Estimated by a model fitted to DFT

Compound & Space group & Case & Theory & Remark & Result \\
\hline
4H-SiC & P63mc & chlorine on the silicon site paired with iron replacing a silicon atom & surrogate HSE06 & shallow levels aren't counted & ε(0/-1) above the valence band maximum 2.32 eV \\
monoclinic HfO2 & P21/c & cobalt interstitial beside silicon substituting for hafnium & ML-estimated HSE06 & shallow levels aren't counted & transition level above valence band (-2/-3) 5.47 eV \\